Estimates for ideal, clean interfaces

ML-estimated r2SCAN+rVV10 gives Pna21 ZnCl2(010) on I4/mmm Sr2TiO4(001) a W_sep of 0.8 J/m^2. ML-estimated r2SCAN+rVV10 predicts that Pm-3n V3Ge(100) on Fm-3m Ni(111) has a W_sep of 4.4 J/m^2. ML-estimated r2SCAN+rVV10 gives monoclinic Sr2Ru3O10 (10-1) with a cubic LaNi2 (100) overlayer a W_sep of 4.1 J/m^2. ML-estimated r2SCAN+rVV10 gives cubic PrMg2 (111) with a cubic Mo (100) overlayer a W_sep of 3.2 J/m^2.